Machine-learning estimates, not calculations

P-6m2 MoP(0001) on I4/mmm Ba2HfS4(110) by ML-predicted r2SCAN+rVV10 (remark: this method failed a lab check: work of separation) => work of separation 2.27 J/m2
Fd-3m YNi2(111) on P63/mmc ZrNi3(10-10) by ML-predicted r2SCAN+rVV10 => work of separation 3.79 J/m2
In(101) deposited on MgSiN₂(100) (β-NaFeO2 type) by ML-predicted r2SCAN+rVV10 (remark: this method failed its lab check) => work of separation 1.28 J/m2
orthorhombic LaOS(110) on trigonal MgBr₂(0001) by ML-predicted r2SCAN+rVV10 => work of separation 0.29 J/m2